Formula; Theory; Remark; Schottky barrier Φ_p [eV]
P21/m TaSe3(001) on P21/c BaO2H2(001); ML-r2SCAN+rVV10 with HSE06 band edges; this method failed a lab check; 1.4
cubic Ca (111)/tetragonal AlInAs2 (112) [zincblende (110)] stack; ML-r2SCAN+rVV10 with HSE06 band edges; this method failed a lab check; 1.0
cubic YbHg (100)/zinc-blende AlSb (110) stack; ML-r2SCAN+rVV10 with HSE06 band edges; this method failed a lab check; 0.7
WC-type ZrTe (10-11)/antifluorite Li2O (111) stack; ML-r2SCAN+rVV10 with HSE06 band edges; this method failed a lab check; 4.5
tetragonal CuAu (001)/hexagonal ZnO (10-10) stack; ML-r2SCAN+rVV10 with HSE06 band edges; this method failed a lab check; 2.4
fcc Pt (111)/cubic PbSe (100) stack; ML-r2SCAN+rVV10 with HSE06 band edges; this method failed a lab check; 0.3
rhombohedral LaCuO3 (01-12)/ferroelectric orthorhombic ZrO2 (100) stack; ML-r2SCAN+rVV10 with HSE06 band edges; this method failed a lab check; 2.3
cubic TiN (100)/tetragonal CaO2 (001) stack; ML-r2SCAN+rVV10 with HSE06 band edges; this method failed a lab check; 2.4
fcc Al (111)/hexagonal ZnO (10-10) stack; ML-r2SCAN+rVV10 with HSE06 band edges; this method failed a lab check; 2.6
hexagonal Pr (0001)/tetragonal AlInP2 (112) [zincblende (110)] stack; ML-r2SCAN+rVV10 with HSE06 band edges; "this method failed a lab check; 4f levels left out"; 1.3
cubic TmMg (100)/rhombohedral TlBiS2 (10-14) stack; ML-r2SCAN+rVV10 with HSE06 band edges; "this method failed a lab check; 4f levels left out"; 0.6
fcc Au (110)/trigonal TiS2 (0001) stack; ML-r2SCAN+rVV10 with HSE06 band edges; this method failed a lab check; 0.4
cubic Mo3Ge (110)/tetragonal ZrO2 (001) stack, fit 3; ML-r2SCAN+rVV10 with HSE06 band edges; this method failed a lab check; 4.4
trigonal Ta2C (0001)/hexagonal InN (11-20) stack; ML-r2SCAN+rVV10 with HSE06 band edges; this method failed a lab check; 1.5
P6/mmm SrAg5(0001) on R-3m GeSb2Te4(0001); ML-r2SCAN+rVV10 with HSE06 band edges; this method failed a lab check; 0.4
tetragonal NbPd3 (001)/monoclinic Bi2Se3O10 (100) stack; ML-r2SCAN+rVV10 with HSE06 band edges; this method failed a lab check; 3.1
tetragonal ZrH2 (101)/cubic CuI (110) stack; ML-r2SCAN+rVV10 with HSE06 band edges; this method failed a lab check; 1.3
fcc Ag (110)/trigonal Rb2PtC2 (10-10) stack; ML-r2SCAN+rVV10 with HSE06 band edges; this method failed a lab check; 0.6
Fm-3m ScAs(100) on F-43m SiC(100); ML-r2SCAN+rVV10 with HSE06 band edges; this method failed a lab check; 1.6
cubic YB6 (110)/hexagonal ZnS (0001)B [4H polytype] stack, fit 2; ML-r2SCAN+rVV10 with HSE06 band edges; this method failed a lab check; 2.2
AuCu3-type TmIn3 (111)/cubic BP (110) stack, fit 3; ML-r2SCAN+rVV10 with HSE06 band edges; "this method failed a lab check; 4f levels left out"; 0.6
fcc Cu (100)/trigonal MgO2H2 (0001) stack; ML-r2SCAN+rVV10 with HSE06 band edges; this method failed a lab check; 1.9
Pnma Co2Si(001) on P-3m1 La2O2S(01-11); ML-r2SCAN+rVV10 with HSE06 band edges; this method failed a lab check; 2.7
I4/mcm Zr2Si(101) on P63mc BeO(10-10); ML-r2SCAN+rVV10 with HSE06 band edges; this method failed a lab check; 5.2
cubic ScSb (100)/tetragonal Bi2O2Te (103) stack; ML-r2SCAN+rVV10 with HSE06 band edges; this method failed a lab check; 0.6
orthorhombic YGe3 (010)/monoclinic NdS2 (100) stack; ML-r2SCAN+rVV10 with HSE06 band edges; "this method failed a lab check; 4f levels left out"; 1.4
1T'-MoTe2 (001)/tetragonal Ba4Sb2O (001) stack; ML-r2SCAN+rVV10 with HSE06 band edges; this method failed a lab check; -0.1
β′-TaRu (110)/monoclinic SrBi2O4 (100) stack; ML-r2SCAN+rVV10 with HSE06 band edges; this method failed a lab check; 3.2
α-Ga (100)/rhombohedral CaCO3 (0001) stack; ML-r2SCAN+rVV10 with HSE06 band edges; this method failed a lab check; 3.6
rhombohedral As (0001)/rhombohedral RbSmS2 (0001) stack, fit 2; ML-r2SCAN+rVV10 with HSE06 band edges; "this method failed a lab check; 4f levels left out"; 0.2
Pmmn Ag3Sn(001) on Fm-3m HfO2(111); ML-r2SCAN+rVV10 with HSE06 band edges; this method failed a lab check; 3.8
rutile RuO2 (100)/rhombohedral CsGeI3 (11-20) stack, fit 2; ML-r2SCAN+rVV10 with HSE06 band edges; this method failed a lab check; -0.1